Estimated by a model fitted to DFT

P4/nmm BiOBr(001) with a R-3 Pd20Te7(01-12) overlayer by estimated r2SCAN+rVV10 (remark: this method failed a lab check: work of separation) => ideal work of separation 0.44 J m⁻²
Y(0001) on Hf-ended SrHfO3(101) (orthorhombic perovskite structure) by estimated r2SCAN+rVV10 (remark: this method failed a lab check: a work of adhesion's change between two substrates) => ideal work of separation 1.79 J m⁻²
I4/mcm Hf2Ge(211) on Fm-3m Pb(111) by estimated r2SCAN+rVV10 => ideal work of separation 1.86 J m⁻²
P-62m Pd2Ge(10-10) with a P4/mbm Nb3Si2(100) overlayer by estimated r2SCAN+rVV10 => ideal work of separation 4.53 J m⁻²
P21/m Pt6Si5(001) with a P63/mmc PdTe(10-11) overlayer by estimated r2SCAN+rVV10 => ideal work of separation 2.04 J m⁻²
P63/mmc Ti2AlC(0001) with a Fm-3m Ir(100) overlayer by estimated r2SCAN+rVV10 => ideal work of separation 6.99 J m⁻²
Pbam PbZrO3(100) with an I4/mmm Rb2HgO2(001) overlayer by estimated r2SCAN+rVV10 => ideal work of separation 0.82 J m⁻²
Pm-3n Nb3Sn(110) on Pnma Ca2GeO4(010) by estimated r2SCAN+rVV10 (remark: this method failed a lab check: work of separation) => ideal work of separation 1.45 J m⁻²
Fm-3m Au(100) on Pm-3m CuAu3(110) by estimated r2SCAN+rVV10 => ideal work of separation 2.6 J m⁻²
Pnma MoO3(100) with a Pnnm CuSe2(010) overlayer by estimated r2SCAN+rVV10 (remark: this method failed a lab check: work of separation) => ideal work of separation 0.23 J m⁻²
Pm-3m AuZn(100) on P63/mmc Tm(0001) by estimated r2SCAN+rVV10 => ideal work of separation 3.58 J m⁻²
film of Sb(0001) on N-terminated Ti3AlN(111) by estimated r2SCAN+rVV10 (remark: this method has passed no lab check, and failed one on pairs that react) => ideal work of separation 0.81 J m⁻²
Fdd2 PtF4(010) with a Pnma YScO3(110) overlayer by estimated r2SCAN+rVV10 => ideal work of separation 2.29 J m⁻²
R-3 Ba2BiSbO6(10-11) with a P-3m1 Ag2F(01-11) overlayer by estimated r2SCAN+rVV10 (remark: this method failed a lab check: work of separation) => ideal work of separation 0.68 J m⁻²
Pm-3m TlCl(100) with an I4/mcm Ir3Si(001) overlayer by estimated r2SCAN+rVV10 (remark: this method failed a lab check: work of separation) => ideal work of separation 0.91 J m⁻²
P63/mmc CaIn2P2(0001) with a Pmmn Ag3Sn(100) overlayer by estimated r2SCAN+rVV10 (remark: this method failed a lab check: work of separation) => ideal work of separation 1.72 J m⁻²
P63/mmc C(0001) with a C2/m Nb6C5(110) overlayer by estimated r2SCAN+rVV10 => ideal work of separation 1.02 J m⁻²
P4/mmm TiAlN2(110) [rock salt (100)] with a P4/mmm MnPt(110) overlayer by estimated r2SCAN+rVV10 => ideal work of separation 2.04 J m⁻²
I-42d CuAlTe2(110) with a P4/mmm TiAlN2(110) [rock salt (100)] overlayer by estimated r2SCAN+rVV10 (remark: this method failed a lab check: work of separation) => ideal work of separation 0.72 J m⁻²
I41md TaP(001) with a Cmmm Ta5B6(010) overlayer by estimated r2SCAN+rVV10 => ideal work of separation 5.53 J m⁻²
Pbcm PbO(100) on P21/c Sr2B2O5(101) by estimated r2SCAN+rVV10 => ideal work of separation 0.53 J m⁻²
I4/mcm CoSn2(110) on Pnma AlO2H(100) by estimated r2SCAN+rVV10 (remark: this method failed a lab check: work of separation) => ideal work of separation 0.45 J m⁻²
Im-3m W(111) on P4/mmm FePd(101) by estimated r2SCAN+rVV10 => ideal work of separation 4.03 J m⁻²
F-43m BeTe(111)B with a P63/mmc V2AlC(0001) overlayer by estimated r2SCAN+rVV10 (remark: this method failed a lab check: work of separation) => ideal work of separation 2.07 J m⁻²
Cu(001) on LiGaO2(010) (β-NaFeO2 structure) by estimated r2SCAN+rVV10 (remark: this method failed a lab check: a work of adhesion's change between two substrates) => ideal work of separation 1.34 J m⁻²
Ga(010) on TiB(101) (FeB structure) by estimated r2SCAN+rVV10 (remark: this method has passed no lab check, and failed one on pairs that react) => ideal work of separation 2.93 J m⁻²
Pm-3m NiAl(110) with a Fm-3m Co2MnAl(111) overlayer by estimated r2SCAN+rVV10 => ideal work of separation 3.69 J m⁻²
P-3m1 SrMg2Bi2(10-11) with a Pnma Pd3B(110) overlayer by estimated r2SCAN+rVV10 (remark: this method failed a lab check: work of separation) => ideal work of separation 1.8 J m⁻²
F-43m GaSb(100) with a Fd-3m Ti2C(100) overlayer by estimated r2SCAN+rVV10 (remark: this method failed a lab check: work of separation) => ideal work of separation 2.15 J m⁻²
P-43n Ag3PO4(100) with an I-42m Cu2HgGeS4(001) overlayer by estimated r2SCAN+rVV10 => ideal work of separation 0.68 J m⁻²
P63/mmc Ti2AlC(0001) with a Pm-3m Fe4N(100) overlayer by estimated r2SCAN+rVV10 => ideal work of separation 4.37 J m⁻²
Pmmn Cu3Al(100) with a Cmcm YSi(010) overlayer by estimated r2SCAN+rVV10 => ideal work of separation 2.21 J m⁻²